Output of a DFT surrogate for materials that may not exist (not calculations)

## BaInF5(120) surface in Pmc2_1, no. 26, from the bulk band edges
ML-HSE06 hybrid DFT results
valence band maximum below the vacuum level: 9.9 eV

## CsCu2Y3Te6 in C2/m, (710) surface, from the bulk band edges
ML-HSE06 hybrid DFT results
valence band maximum below the vacuum level: 4.6 eV